Approximate values from a learned model:

When Sr3TeS4 (Pmmm, No. 47) is calculated with ML-HSE06, the predicted band gap with spin-orbit coupling is 1.61 eV. When Al2Sr2Se5 (P-3m1, No. 164) is calculated with ML-r2SCAN+rVV10, the electron mass (along c) is 0.42 m_e. We ran ML-r2SCAN with HSE06 band edges on a film of RuSb on Si (001) (remark: this method failed a lab check) and found that its hole barrier is 0.55 eV. We ran ML-HSE06+D3 on TlKHI (C2, No. 5) and found that its predicted band gap with spin-orbit coupling is 2.74 eV.